# ML estimates (not simulated directly)

## CdCr4O9 (P4/n)
ML-r2SCAN+U, with HSE06's ε∞ results
static dielectric constant κ: 10.9

## La4CuPt3 (Pmm2, No. 25)
ML-DFT (r2SCAN) results
formation energy: -1.00 eV per atom

## Ag2MgPdBr6 (P1, No. 1)
ML-hybrid DFT (HSE06) results
estimated band-gap energy: 2.10 eV

## H16C16Br2N2O3 (P1, No. 1)
ML-r2SCAN+rVV10 results
electron band mass: 8.0 m_0